A fitted model's guesses for possibly hypothetical materials:

Task: estimate the ML-r²SCAN result for a (100) slab of YCrN3 (Ama2, no. 40).
Answer: height of occupied surface states above the valence-band maximum (VBM) 0.210 eV

Q: What does ML-r²SCAN give for Tm6Ta5B11 (P2/m, no. 10)?
A: The DOS at E_F is 0.370 per eV per atom.

Task: estimate the ML-r2SCAN+rVV10 and r2SCAN result for YSb3Se6 (Pm, no. 6).
Answer: average ħω_LO 17.7 meV

Task: estimate the ML-r2SCAN+rVV10 result for Ti2BiSe (P63/mmc, no. 194).
Answer: DOS at E_F 0.69 per eV per atom

Q: What does ML-r²SCAN give for amorphous Mo57P18Si18Cr7 (remark: a learned potential made the glass)?
A: The ⟨CN⟩ is 11.7.

Q: What does ML-r²SCAN give for V6AlSb (Pm-3)?
A: The interband ε_2 at 1.5 eV is 35.5.

Q: What does ML-r2SCAN+rVV10 give for CsZrSbS (R3m)?
A: The DOS(E_F) (with SOC) is 0.173 per eV per atom.

Task: estimate the ML-HSE result for a (01-11) slab of NaCuMgTe2 (P3m1, no. 156) (from the bulk band edges).
Answer: electron affinity χ 2.60 eV

Q: What does ML-r2SCAN+rVV10 give for Cs2HgF4 (I4/mmm, no. 139)?
A: The vibrational free energy at 298 K is -52 meV/atom.

Task: estimate the ML-r2SCAN shifted to the HSE06 gap result for Na4Sr2SiP4 (Cc).
Answer: threshold energy for direct absorption of 1 per micrometer 1.95 eV

Task: estimate the ML-r2SCAN+U result for Sr4NiRh3O12 (Im-3m, no. 229).
Answer: min(E_non-FM) − E_FM 17 meV per magnetic atom

Task: estimate the ML-r2SCAN+U result for Ba2GeSi2O7 (P-421m, no. 113) (evaluated at temperature T = 300 K).
Answer: lattice thermal diffusivity (D_lat) 1.02 mm²/s

Q: What does ML-r2SCAN+rVV10 give for Sr5Bi3F (I4/mcm)?
A: The hole DOS effective mass is 0.64 m_e.

Q: What does ML-r²SCAN give for Ba2Ca5Ni2 (Cmce)?
A: The DOS at E_F is 0.66 per eV per atom.

Q: What does ML-r²SCAN give for Mg5Pt6Au (Immm)?
A: The Young's modulus is 169 GPa.

Task: estimate the ML-r²SCAN result for Mg4HfIr5 (P4/mmm, no. 123).
Answer: interband ε_2 at 1 eV 14.8

Q: What does ML-r2SCAN+rVV10 shifted to the HSE06 gap give for Cs2CaCdAs2 (P-4m2, no. 115)?
A: The c-axis refractive index at 589 nm is 3.14.

Task: estimate the ML-r2SCAN and HSE06 result for La2FO6 (P21/c, no. 14).
Answer: integrated IR intensity (strongest peak) 907 km/mol

Q: What does ML-r2SCAN shifted to the HSE06 gap give for Sr2Gd6P2PdO16 (Pna21, no. 33)?
A: The estimated absorption threshold measured from the band-gap energy is 0.108 eV.

Q: What does ML-r²SCAN give for Ca3LaRh2C12 (C2/m, no. 12)?
A: The interband ε_2 at 3 eV is 3.05.

Task: estimate the ML-r2SCAN+rVV10 shifted to the HSE06 gap result for BiYSe3 (P21/m, no. 11).
Answer: photovoltaic efficiency limit of a 0.5 μm film from direct optical transitions 16.0 %

Q: What does ML-HSE give for AlSnBiSbO8 (P-1, no. 2)?
A: The estimated minimum direct band gap with spin-orbit coupling is 1.57 eV.

Task: estimate the ML-r²SCAN result for La2Au4Al3Bi (P-4m2, no. 115).
Answer: solar absorptance at zero transmittance 39.8 %

Q: What does ML-r2SCAN+rVV10 and r2SCAN give for Sr3Te5Mo4Se6 (P-6m2, no. 187)?
A: The maximum longitudinal piezoelectric coefficient d_33* is 1.1 pC/N.